| Formula | Symmetry | Case | Method | Remark | Estimated gap at face [eV] |
|---|---|---|---|---|---|
| silver iron fluoride (AgFe4F14) | Pnnm | (0 1 0) face | ML-r2SCAN+U | - | 0.85 |
| BaMoSe4 | I41/amd | (101) surface | ML-r²SCAN | - | 1.00 |
| Ca3BO3As | P63/mmc | (10-13) face | ML-r²SCAN | - | 0.89 |
| Hg2AgYCaSrO6 | P21/m | (1 0 2) face | ML-r²SCAN | - | 1.89 |
| TeSO4 | Cc | (1 5 0) face | ML-r²SCAN | - | 3.26 |
| triclinic V2Mg2O7 | - | (1 1 0) face | ML-r²SCAN | - | 2.69 |
| Ti2PoI6 | Fm-3m | (1 1 1) face | ML-r2SCAN+rVV10 | - | 0.93 |
| Tl7LiI21Br | Pm | (0 1 0) face | ML-r2SCAN+rVV10 | - | 1.11 |
| Cu2P2S7 | C2/m | (0 1 0) face | ML-r2SCAN+U | - | 0.62 |
| copper ruthenium fluoride (CuRuF6) | P-1 | (1 0 -1) face | ML-r²SCAN | - | 0.14 |
| neodymium manganese nitride (NdMnN2) | Pmmn | (0 1 1) face | ML-r²SCAN | 4f levels left out | 0.36 |
| Pt4Ni3O10F2 | Pna21 | (0 1 0) face | ML-r2SCAN+U | - | 0.55 |
| lead cobalt fluoride (PbCo2F6) | P-31m | (2-1-11) face | ML-r²SCAN | - | 3.41 |
| strontium vanadium molybdenum oxide (SrV4MoO11) | P-1 | (0 0 1) face | ML-r²SCAN | - | 0.50 |
| calcium lanthanum telluride (Ca2La2Te5) | P212121 | (0 0 1) face | ML-r²SCAN | - | 1.25 |
| potassium hafnium iodide (K2HfI6) | Fm-3m | (1 1 0) face | ML-r2SCAN+rVV10 | - | 2.30 |
| tungsten barium sulfide (WBaS4) | Cmm2 | (0 1 0) face | ML-r2SCAN+rVV10 | - | 1.70 |
| LaGdO3 | Pnma | (010) surface | ML-r²SCAN | - | 2.82 |
| MnAlO5P | P21/c | (0 1 0) face | ML-r2SCAN+U | - | 3.27 |
| calcium tin telluride (CaSnTe2) | P4/mmm | (1 1 0) face | ML-r2SCAN+rVV10 | - | 0.39 |
| yttrium iron oxide (YFeO3) | Pc | (1 1 -3) face | ML-r2SCAN+U | - | 2.15 |
| cesium phosphide (Cs3P) | P63/mmc | (0001) face | ML-r2SCAN+rVV10 | - | 0.24 |
| Ba3Ga4O9 | P-1 | (001) surface | ML-r²SCAN | - | 3.13 |
| Ra2AlSbO6 | Fm-3m | (311) surface | ML-r²SCAN | - | 1.18 |
| iron fluoride (FeF3) | R-3c | (10-14) face | ML-r²SCAN | - | 2.87 |
| SrMgSnP2O8 | P21/m | (0 0 1) face | ML-r²SCAN | - | 4.55 |
| sodium chromium rhodium oxide (NaCr2RhO8) | C2/m | (1 1 -2) face | ML-r²SCAN | - | 0.65 |
| Ni2InAlO5 | Cm | (010) surface | ML-r2SCAN+U | - | 1.42 |
| Rb2Pt(CN)4 | Imma | (001) surface | ML-r2SCAN+rVV10 | - | 2.44 |
| C8H10F2MnN4O2 | C2/c | (1 0 0) face | ML-r2SCAN+rVV10 | - | 1.76 |
| Ta3SbP2O12 | P42/mnm | (1 1 0) face | ML-r2SCAN+U | - | 1.54 |
| yttrium platinum arsenide (YPtAs) | F-43m | (1 0 0) face | ML-r²SCAN | - | 0.00 |